# A fitted model's guesses for real and hypothetical materials (not simulated directly)

K(H2SeO4)(HSeO4) (P2_1/c)
functional: ML-r²SCAN
C66: 9.9 GPa

Ti2VMn (P4/mmm)
functional: ML-r²SCAN
C66: 50.5 GPa

Ag2BaSnTe4 (I-4)
functional: ML-r2SCAN+rVV10
C66: 13.1 GPa

AsGe5 (Cmmm)
functional: ML-r²SCAN
C66: 40.1 GPa

ErPS (Pnma)
functional: ML-r²SCAN
C66: 54.2 GPa

Ca2Au2In (Immm)
functional: ML-r²SCAN
C66: 37.2 GPa

Zr4CoRh (I422)
functional: ML-r²SCAN
C66: 25.6 GPa

K3NpO4 (Fmmm)
functional: ML-r²SCAN
C66: 23.2 GPa

Ca2Ti4InSi3 (P-4m2)
functional: ML-r²SCAN
C66: 62.6 GPa

SrLaSiAl (Amm2)
functional: ML-r²SCAN
C66: 44.4 GPa

CoNbO4 (P2/c)
functional: ML-r2SCAN+U
C66: 93.7 GPa

Zr2TiNb3Zn (I4/mmm)
functional: ML-r²SCAN
C66: 38.8 GPa